Within ML-r²SCAN+rVV10, HgCdSSe [R3m] is found to have a phonon free energy at 1000 K of -510 meV atom⁻¹. Sr$_{2}$V$_{3}$O$_{8}$ [C2/m] was studied in ML-r²SCAN+U, where its phonon free energy at 1000 K equals -217 meV atom⁻¹. Within ML-DFT (r2SCAN), LaO$_{5}$ [P6/mmm] is found to have a phonon free energy at 1000 K of -320 meV atom⁻¹. BaAlFeSi$_{3}$Te$_{10}$ [P$\bar{1}$] was studied in ML-r²SCAN+rVV10, where its phonon free energy at 1000 K equals -481 meV atom⁻¹.